Estimated by a model fitted to DFT

{"formula": "R-3m LaCuO2(01-12) on P63mc ZnS(10-10)", "xc": "ML-r²SCAN+rVV10", "W_sep [J/m2]": 0.8}
{"formula": "Rh2P (111)/LaSn3 (100) junction", "xc": "ML-r²SCAN+rVV10", "W_sep [J/m2]": 2.5}
{"formula": "P-3m1 Mg3Nb6O11(10-10) on Pmc21 InGaN2(100) [wurtzite (11-20)]", "xc": "ML-r²SCAN+rVV10", "W_sep [J/m2]": 1.8}
{"formula": "4H SiC (0001)B/KCl (100) junction", "xc": "ML-r²SCAN+rVV10", "W_sep [J/m2]": 0.6}
{"formula": "PtTe (0001)/MnF2 (100) junction", "xc": "ML-r²SCAN+rVV10", "remark": "this method failed a lab check: work of separation", "W_sep [J/m2]": 0.3}
{"formula": "Fm-3m ZrB12(100) on P4/mbm Hf3Ge2(100)", "xc": "ML-r²SCAN+rVV10", "W_sep [J/m2]": 4.5}
{"formula": "Sc(0001) on ZrO2(111) (baddeleyite structure)", "xc": "ML-r²SCAN+rVV10", "remark": "this method failed a lab check: a work of adhesion's change between two substrates", "W_sep [J/m2]": 2.2}
{"formula": "Fm-3m Al(110) on Fm-3m LaMg3(110)", "xc": "ML-r²SCAN+rVV10", "W_sep [J/m2]": 1.9}
{"formula": "HfMo2 (100)/CoGe (100) junction", "xc": "ML-r²SCAN+rVV10", "W_sep [J/m2]": 4.8}
{"formula": "TiSi (001)/Lu (10-11) junction", "xc": "ML-r²SCAN+rVV10", "W_sep [J/m2]": 3.2}
{"formula": "ZnF2 (110)/Ba2ZnAs2 (010) junction", "xc": "ML-r²SCAN+rVV10", "W_sep [J/m2]": 0.9}
{"formula": "InBi (001)/SrF2 (111) junction", "xc": "ML-r²SCAN+rVV10", "remark": "this method failed a lab check: work of separation", "W_sep [J/m2]": 0.2}